These calculated values have been blurred a little, so none is exact

According to approximate HSE06, B at a Ge site in α-quartz GeO2 has a 0/-1 thermodynamic level below the CBM of 3.82 eV.
According to approximate HSE06, the nearest-neighbour pair of an empty O lattice site and B occupying one Be site in wurtzite BeO (remark: B_Be–v_O can rearrange into a lower defect) has a CBM-referenced depth of ε(+3/+1) of 5.93 eV.
At the approximate HSE06 level, C on Si's site next to O on C's site in β-SiC (remark: at or just beyond a band edge in HSE06) shows a CBM-referenced depth of ε(+1/0) of 0.08 eV.
At the approximate HSE06 level, Pd in place of one Si atom in silicon shows a transition level below conduction band (+1/0) of 0.81 eV.
According to approximate HSE06, substitutional Sc on the Hf sublattice next to a V_O vacancy in HfO2 (Pca21) has a CBM-referenced depth of ε(+1/0) of 1.76 eV.
At the approximate HSE06 level, a vacancy left by a missing P atom with one C atom in place of a host P atom as its nearest neighbour in zinc-blende InP shows an energy of the +2/0 transition below the conduction band bottom of 0.41 eV.
At the approximate HSE06 level, a complex of a B atom occupying a Si site and the N vacancy in β-Si3N4 (remark: B_Si–v_N(-2) has rearranged away from the named sites; B_Si–v_N(-4) can rearrange into a lower defect; the host may rearrange around B_Si–v_N(-4); B_Si–v_N(-4) may not be converged) shows a -2/-4 transition level relative to the CBM (downward) of 0.25 eV.
At the approximate HSE06 level, the nearest-neighbour configuration of the Zn_Ga substitutional defect and one N atom in place of a host O atom in InGaZnO4 (P2/m) (an ordered alloy) (remark: N_O–Zn_Ga(+3) may not be converged; the host may rearrange around N_O–Zn_Ga(+2)) shows a depth of the +3/+2 level below the CBM of 1.16 eV.
According to approximate HSE06, the C_N-Hf_Al pair in wurtzite AlN has a charge transition level (+3/+1) below the conduction band minimum of 5.43 eV.
At the approximate HSE06 level, a C_O substitution paired with a hydrogen atom at an interstitial site in HfZrO4 (Pc) (an ordered alloy) shows a ε(+3/+1) measured down from the conduction band edge of 2.4 eV.
At the approximate HSE06 level, the Ca_Ga substitutional defect next to the V_Ga defect in β-Ga2O3 (remark: Ca_Ga–v_Ga(-3) may not be converged; Ca_Ga–v_Ga(-4) may not be converged; Ca_Ga–v_Ga can rearrange into a lower defect) shows a ε(-3/-4) measured down from the conduction band edge of 1.73 eV.
According to approximate HSE06, a single In atom replacing Ga as a nearest neighbour of the Fe-on-Ga substitution in wurtzite GaN has a +1/0 level below the conduction band minimum of 2.63 eV.
According to approximate HSE06, the nearest-neighbour configuration of N substituting for O and N occupying one O site in alpha-quartz SiO2 (P3221) (remark: the host may rearrange around N_O–N_O(0); N_O–N_O(0) may not be converged) has a transition level below conduction band (0/-1) of 3.28 eV.
At the approximate HSE06 level, Al on Zn's site next to Al on Zn's site in zinc-blende ZnS shows an energy of the +2/0 transition below the conduction band bottom of 0.71 eV.
According to approximate HSE06, a complex of substitutional Sn on the Ga sublattice and the As vacancy in zinc-blende GaAs (F-43m) (remark: Sn_Ga–v_As(-1) can rearrange into a lower defect; Sn_Ga–v_As can rearrange into a lower defect) has a 0/-1 level below the conduction band minimum of -0.28 eV.
At the approximate HSE06 level, the V_Mg defect adjacent to a single N atom replacing O in MgO (Fm-3m) (remark: N_O–v_Mg can rearrange into a lower defect) shows a transition level below conduction band (+1/-1) of 4.28 eV.